Machine-learning estimates, not calculations

α-Al2O3, Nb_Al-Si_O pair by surrogate HSE06 (remark: shallow levels aren't counted) => ε(+2/+1) referenced to the valence band edge 2.99 eV
monoclinic ZrO2, nearest-neighbor pair of substitutional Ni on the Zr sublattice and a Cu_Zr substitution by surrogate HSE06 (remark: shallow levels aren't counted) => ε(0/-1) above the valence band maximum 0.93 eV
wurtzite GaN, complex of Sc in place of one Ga atom and W on the Ga site by surrogate HSE06 (remark: shallow levels aren't counted) => ε(+1/0) − E_V 2.9 eV
polar orthorhombic HfO2, Cd_Hf-Sr_Hf complex by ML-estimated HSE06 (remark: shallow levels aren't counted) => ε(-2/-4) above the valence band maximum 1.89 eV
bixbyite In2O3, Cl_i-N_i complex by surrogate HSE06 (remark: shallow levels aren't counted) => energy of the +3/+2 transition above the valence band top 0.73 eV
cubic BAs [F-43m], Ca on B's site next to W on B's site by surrogate HSE06 (remark: shallow levels aren't counted) => transition level above valence band (+2/+1) 0.57 eV
rutile GeO2 [P42/mnm], La substituting for Ge next to Nb on the Ge sublattice by ML-estimated HSE06 (remark: shallow levels aren't counted) => transition level above valence band (+2/+1) 0.18 eV
zinc-blende GaP [F-43m], nearest-neighbor pair of Te at a P site and Sr at a Ga site by ML-estimated HSE06 (remark: shallow levels aren't counted) => transition level for +1/0 relative to the VBM 0.01 eV